Estimated by a model fitted to DFT

polar orthorhombic HfO2 (space group Pca2_1), complex of La replacing Hf and a native O interstitial (La_Hf–O_i)
functional: estimated HSE06
pair binding energy for La_Hf (q = 0) + O_i (q = +2) -> (La_Hf–O_i) (q = +2) (> 0 is attractive): 0.88 eV

alpha-Al2O3, complex of Fe replacing Al and Y replacing Al (Fe_Al–Y_Al)
functional: ML-estimated HSE06
pair binding energy for Fermi energy at mid-gap (> 0 is attractive): 0.17 eV

2H-MoS2 (space group P6_3/mmc), complex of Ge replacing Mo and an interstitial Mn atom (Ge_Mo–Mn_i)
functional: ML-estimated HSE06
pair binding energy for Fermi energy at mid-gap (> 0 is attractive): 2.12 eV

diamond-cubic Ge (space group Fd-3m), Al on Ge's site next to Mn on Ge's site
functional: surrogate HSE06
pair binding energy for Fermi energy at the conduction band edge (> 0 is attractive): -0.04 eV

α-quartz SiO2 (space group P3_221), complex of S replacing O and an interstitial F atom (S_O–F_i)
functional: estimated HSE06
pair binding energy for S_O (q = +1) + F_i (q = 0) -> (S_O–F_i) (q = +1) (> 0 is attractive): 3.21 eV

HfZrO4 (space group Pc), Al on Hf's site next to Mn on Zr's site, an ordered alloy
functional: ML-estimated HSE06
pair binding energy for Al_Hf (q = -1) + Mn_Zr (q = -1) -> (Al_Hf–Mn_Zr) (q = -2) (> 0 is attractive): 0.1 eV

cubic Y2O3, complex of Li replacing Y and a vacant O site (Li_Y–Va_O)
functional: ML-HSE06
pair binding energy for Li_Y (q = -1) + Va_O (q = +2) -> (Li_Y–Va_O) (q = +1) (> 0 is attractive): 1.7 eV

tetragonal GeO2, complex of Sb replacing Ge and Sc replacing Ge (Sb_Ge–Sc_Ge)
functional: surrogate HSE06
pair binding energy for Sb_Ge (q = +1) + Sc_Ge (q = -1) -> (Sb_Ge–Sc_Ge) (q = 0) (> 0 is attractive): 0.48 eV

B4 ZnO, complex of an interstitial Li atom and an interstitial Li atom (Li_i–Li_i)
functional: ML-estimated HSE06
pair binding energy for neutral pair from neutral constituents (> 0 is attractive): -0.32 eV

InGaZnO4 (space group P2/m), complex of Ge replacing Zn and Nb replacing Zn (Ge_Zn–Nb_Zn), modeled as an ordered alloy
functional: ML-predicted HSE06
pair binding energy for neutral pair from neutral constituents (> 0 is attractive): -0.43 eV

ZnTe (space group F-43m), Al on Zn's site next to Al on Zn's site
functional: ML-HSE06
pair binding energy for Fermi energy at the valence band edge (> 0 is attractive): -0.25 eV

wurtzite AlN (space group P6_3mc), complex of Ge replacing Al and Nb replacing Al (Ge_Al–Nb_Al)
functional: estimated HSE06
pair binding energy for neutral pair from neutral constituents (> 0 is attractive): 1.06 eV